ML-r²SCAN gives TiCrMn (Imma) a shear modulus μ of 79 GPa.

ML-r²SCAN+rVV10 predicts that InTiTe2 (P-3m1) has a shear modulus μ of 21 GPa.

ML-r²SCAN+rVV10 gives KGaTi4S10 (C2/m) a shear modulus μ of 18 GPa.

ML-r²SCAN gives Ru3ZnIn2 (P4/mmm) a shear modulus μ of 81 GPa.

ML-r²SCAN predicts that W3C2 (Pnnm) has a shear modulus μ of 192 GPa.

ML-r²SCAN predicts that CrCoNi4Pd2Pt12 (P3m1) has a shear modulus μ of 91 GPa.

ML-r²SCAN gives CuAuSb2S4 (I-42m) a shear modulus μ of 13 GPa.

ML-r²SCAN predicts that Ti2InSnC (R3m) has a shear modulus μ of 71 GPa.